Neural-network predictions for materials that may not exist:

## MgEr–ZnO(0001) interface
ML-DFT-r2SCAN results
interface energy: -7.10 J/m²

## YAu–CdSe(0001) interface
ML-DFT-r2SCAN results
interface energy: -1.26 J/m²